Predictions of a model fitted to DFT for known or invented materials (not calculations):

At the ML-DFT-r2SCAN level, a (01-12)-oriented surface of Ca4GeTe5 in R-3m, #166 shows an E_surf of 0.37 J m⁻².

According to ML-r2SCAN+rVV10, CaLaAlGeTe2 in R-3m, #166 has an electron band mass of 0.41 m_e.

According to ML-DFT-r2SCAN, Hf2InC in P63/mmc has a modulus of rigidity (G) of 104 GPa.

At the ML-r2SCAN+rVV10 with HSE06 band edges level, face-centered cubic Pt(111) on a hexagonal PbI2(0001) substrate (remark: this method failed a lab check) shows an Ec − EF at the interface of 0.32 eV.

According to an ML model of a dielectric-dependent hybrid + spin-orbit coupling, the junction between PbSnO3 and K0.5Ag0.5Nb0.5Sb0.5O3 grown on YScO3(001) (remark: this method failed a lab check) has a valence-band edge of the first layer above that of the second layer of 0.50 eV.

According to ML-DFT-r2SCAN, a (20-1)-oriented surface of Fr2Rb2Cd3O5 in P-1, #2 has an E_surf of 0.33 J m⁻².

According to ML-HSE06, on the structure from r2SCAN+U, NiV2O6 in P-1, #2 has an ε_inf of 5.16.

According to ML-DFT-r2SCAN, a (100)-oriented surface of PbF2 in P4_2/mnm, #136 has an ionization potential (IP) of 7.02 eV.

According to ML-r2SCAN+rVV10, Se15H12O4 in P2_1, #4 has an effective hole mass of 4.5 m_e.

At the ML-DFT-r2SCAN level, TaCr2Ni9 in P4/mmm, #123 shows a predicted energy band gap of 0.00 eV.

According to ML-r2SCAN+rVV10, C5H6Cl3GeN in P1 has an electron band mass of 3.1 m_e.

At the ML-r2SCAN+rVV10 with HSE06 band edges level, CuPd(110) on MgO(001) (rock salt structure) shows an Ec − EF at the interface of 3.85 eV.